Surrogate-model predictions

When the cubic CrN(100)/orthorhombic KAuO₂(010) interface is calculated with surrogate r²SCAN+rVV10, the interfacial work of separation is 0.42 J m-2.